Machine-learned estimates follow: all values approximate what the named method would give, and none is a calculation or measurement. Some random noise has been added.

Based on ML-estimated r²SCAN, the relaxed separation work for the interface between Nb (110) and polar orthorhombic hafnia-structured HfO2 (210) containing an amount of Cl equivalent to 0.60 ML (remark: not checked against measurements) is estimated at 0.40 J m⁻².
The entry for a layer of Au (001) on a substrate of Al-terminated Nb2AlC (0001) with H at an areal density of 12.0 nm^-2 sandwiched between them (remark: not checked against measurements) records the ML-estimated r²SCAN separation energy per unit area (after relaxation, impurity kept on the side that minimizes the energy) as 1.10 J m⁻².
According to ML-estimated r²SCAN, the work of separation for the TiN (001)-on-AlF3 (01-12) interface carrying 1.2e15 C atoms per square centimetre (remark: not checked against measurements) equals 0.4 J m⁻².
What does ML-estimated r²SCAN+rVV10 give for the relaxed work of separation (impurity left on the energetically preferred surface) of Cu3Au (111) in contact with SrO (001) across an interface containing 13.6 atoms/nm² of O (remark: this method failed a lab check: a work of adhesion's change between two substrates)? about 1.20 J m⁻².
Here the relaxed work of separation (impurity left on the energetically preferred surface) for β-gallia-structured Ga2O3 (100) covered first with 12.1 O atoms per square nanometre and then with Tl (0001) (remark: this method failed a lab check: a work of adhesion's change between two substrates) is given by ML-estimated r²SCAN+rVV10 as 0.31 J m⁻².
Next is an overlayer of Au (111) on baddeleyite-structured HfO2 (-111) with 8.0 atoms/nm² of Cl at the buried interface (remark: this method failed a lab check: a work of adhesion's change between two substrates), where ML-estimated r²SCAN+rVV10 puts the work of separation at about 0.7 J m⁻².
The ML-estimated r²SCAN+rVV10 value of the relaxed adhesion energy (work per area to split the interface, minimized over which surface keeps the impurity) for the Ga (010)/Sr-terminated SrVO3 (001) interface after the addition of C at a dose of 9.6e14 cm^-2 (remark: this method has passed no lab check, and failed one on pairs that react) is 0.8 J m⁻².
Our ML-estimated r²SCAN+rVV10 estimate of the film-substrate work of separation (including relaxation, with the impurity remaining on the surface where it is more stable) for Os (0001) in contact with tetragonal zirconia-structured ZrO2 (101) across an interface containing 8.8e14 atoms/cm² of N (remark: this method failed a lab check: a work of adhesion's change between two substrates) is about 1.26 J m⁻².
For the Cr (110)/Ta2C (01-12) junction incorporating 1.3e15 N atoms per square centimetre (remark: this method has passed no lab check, and failed one on pairs that react), the ML-estimated r²SCAN+rVV10 relaxed work of separation is 2.86 J m⁻².
ML-estimated r²SCAN+rVV10 relaxed interfacial work of separation for a layer of Li (110) on a substrate of Ta2C (0001) with Cl at a dose of 1.4e15 cm^-2 sandwiched between them (remark: this method has passed no lab check, and failed one on pairs that react): about 0.4 J m⁻².
Based on ML-estimated r²SCAN+rVV10, the relaxed separation work for the Ni (001)/baddeleyite-structured ZrO2 (-111) interface after the addition of F at an areal density of 4.5 nm^-2 (remark: this method failed a lab check: a work of adhesion's change between two substrates) is estimated at 1.4 J m⁻².
At the ML-estimated r²SCAN+rVV10 level, the relaxed separation energy per unit area for Na (110) on Sn-terminated Zr2SnC (0001) with Al at 12.2 atoms per nm² where the two meet (remark: this method has passed no lab check, and failed one on pairs that react) is 1.2 J m⁻².
If ML-estimated r²SCAN is used for Pt (111) on PtCoO2 (01-12) with C at a coverage of 0.80 ML between them (remark: not checked against measurements), the resulting relaxed work of separation (impurity left on the energetically preferred surface) is 1.4 J m⁻².
ML-estimated r²SCAN+rVV10 puts the relaxed interfacial work of separation for Be (0001) on Ti-terminated TiB2 (0001) with S at a coverage of 0.07 ML between them (remark: this method has passed no lab check, and failed one on pairs that react) at about 3.3 J m⁻².
Method: ML-estimated r²SCAN+rVV10; property: relaxed separation work; structure: Ir (001) in contact with Ta2O5 (110) across an interface containing 2.7 atoms of B per square nanometre (remark: this method failed a lab check: a work of adhesion's change between two substrates); value: 1.4 J m⁻².
